Estimates, from a fitted model

# ML-estimated bulk modulus [GPa]; ML-estimated formation enthalpy [eV/atom]
YBrTeO4: 62 -2.15
SiClO: 12 -2.05
Rb4Be3O5: 46 -2.27
monoclinic Ni(BrO3)2 (P21): 30 -0.25
CeNi3Sn: 110 -0.52
orthorhombic HfSiRu (Pnma): 200 -0.99
Ge0.8Sn0.2: 70 0.02
Sm0.3Er0.7: 43 -0.05
P2S3: 14 -0.25
Ni2Mo3N0.9P0.1: 340 -0.26
NaSc0.99Cr0.01SiO4: 110 -3.27
Sc3Co62B14: 220 -0.19
AlTe: 28 -0.52
ZrTa2C3: 300 -0.89
Fe4MnPB0.6Al1.4: 170 -0.39
PbZr0.89Ti0.11O3: 110 -2.68
As2Pd3Se8: 20 -0.24
Gd0.96Y0.04Fe2: 100 -0.11
Cd0.82Zn0.18O: 150 -1.40
Er2Ge4N6C: 120 -0.67
Nd0.1Ho1.9Ir2O7: 200 -2.33
H2S3: 9 -0.06
Ba0.34Sr0.66Co1.93P2: 80 -0.85
Ti0.8V0.2: 110 0.00
Mn2.43Fe0.47Ca0.12Al1.98Ge0.1Si2.9O12: 180 -2.91
cubic LiSmCr4S8 (F-43m): 90 -1.22
Sr2Ca2P2O: 61 -1.87
W3Sb4.25Te2.75: 77 -0.07
Y2S2.85O0.15: 80 -2.47
SmIrGe3: 120 -0.70
Ba0.33K0.67Fe2As2: 53 -0.44
ZnWN2: 270 -0.47